{"formula": "Zr4Ti2Ga3", "sg": "I4/mcm", "xc": "ML-r²SCAN", "unscreened plasma energy of free electrons [eV]": 2.21}
{"formula": "Sr3Pt7Ca2", "sg": "R-3m", "xc": "ML-r²SCAN", "unscreened plasma energy of free electrons [eV]": 3.19}
{"formula": "In3Al", "sg": "P6_3/mmc", "xc": "ML-r²SCAN", "unscreened plasma energy of free electrons [eV]": 9.42}
{"formula": "SrCu2Au2B", "sg": "P4/mmm", "xc": "ML-r²SCAN", "unscreened plasma energy of free electrons [eV]": 4.98}
{"formula": "Ni5Ir", "sg": "P4/mmm", "xc": "ML-r²SCAN", "unscreened plasma energy of free electrons [eV]": 6.01}
{"formula": "Ti8CrBi2", "sg": "Immm", "xc": "ML-r²SCAN", "unscreened plasma energy of free electrons [eV]": 1.82}
{"formula": "Pd2Gd8Ga", "sg": "C2/m", "xc": "ML-r²SCAN", "unscreened plasma energy of free electrons [eV]": 1.96}
{"formula": "Ca6AgAl5", "sg": "Cm", "xc": "ML-r²SCAN", "unscreened plasma energy of free electrons [eV]": 2.72}
{"formula": "YAlBa2Ga4", "sg": "R-3m", "xc": "ML-r²SCAN", "unscreened plasma energy of free electrons [eV]": 2.94}
{"formula": "Y6As3TeS2", "sg": "C2/m", "xc": "ML-r²SCAN", "unscreened plasma energy of free electrons [eV]": 4.22}
{"formula": "LaNi2BP", "sg": "I4mm", "xc": "ML-r²SCAN", "unscreened plasma energy of free electrons [eV]": 4.04}
{"formula": "Ca2Pt4GaSn3", "sg": "P-4m2", "xc": "ML-r²SCAN", "unscreened plasma energy of free electrons [eV]": 4.69}
{"formula": "RhZrNiRu", "sg": "Pmmm", "xc": "ML-r²SCAN", "unscreened plasma energy of free electrons [eV]": 5.59}
{"formula": "Ta3NbMn2", "sg": "P4/mmm", "xc": "ML-r²SCAN", "unscreened plasma energy of free electrons [eV]": 5.36}
{"formula": "Sc6RhSb2", "sg": "P-62m", "xc": "ML-r²SCAN", "unscreened plasma energy of free electrons [eV]": 1.99}
{"formula": "Y4Mg", "sg": "I4/m", "xc": "ML-r²SCAN", "unscreened plasma energy of free electrons [eV]": 2.35}